amorphous Ti₀.₃Si₀.₇O₂ in contact with InAs; ML-r²SCAN with hybrid band edges (remark: a learned potential made the glass; this method failed a lab check); ΔE_c (insulator minus the semiconductor) 3.36 eV
CuNd₂O₄ (#64), (311) surface, from the bulk band edges; ML-r2SCAN meta-GGA (remark: 4f levels left out); E_vac − E_VBM 5.14 eV
TiSr in contact with amorphous HfSiO₄; ML-r2SCAN meta-GGA (remark: a learned potential made the glass); W_sep (unrelaxed) 2.63 J/m²
Sc4GaBiO (Cmcm), Ga and Sc on each other's sites, charge: 0; ML-r2SCAN meta-GGA; formation energy of a close antisite pair 3.28 eV
Au₈La₃Zn₃ (#71); ML-r2SCAN meta-GGA; formation energy from the elements -0.66 eV atom⁻¹
C₃₀H₂₈S₂ (#2), (001) surface; ML-r²SCAN+rVV10; E_vac − E_VBM 4.50 eV
Ga₄₉As₁₇Te₁₄Ge₁₂S₈ glass; ML-r²SCAN+D3 (remark: a learned potential made the glass); estimated electronic band gap ignoring tail states 1.47 eV
CoHfTi2S6 (Cm); ML-r2SCAN meta-GGA; K_0 62 GPa
HfO₂-B₂O₃-ZrO₂-Al₂O₃ glass (molar ratio 50.3:17.8:27:4.9); ML-r²SCAN with HSE06's shift (remark: a learned potential made the glass; this method failed a lab check); estimated optical gap E_opt from Tauc extrapolation 5.47 eV
monolayer MoSSe (Se side down) on Td-MoTe2; ML-r²SCAN+rVV10; W_ad (unrelaxed) 0.27 J/m²
Nb₂O₅-TiO₂-La₂O₃ glass (molar ratio 34.3:57.1:8.6); ML-r2SCAN meta-GGA (remark: a learned potential made the glass); static dielectric constant 27.3
CuSe2 on SiGe(001); ML-r²SCAN with HSE06 band edges (remark: this method failed a lab check); Φ_Bn 0.48 eV